Task: estimate the ML-r2SCAN result for Ba$_{3}$Ge$_{3}$Zn$_{2}$ (space group Cmcm, orthorhombic).
Answer: plasma frequency 0.96 eV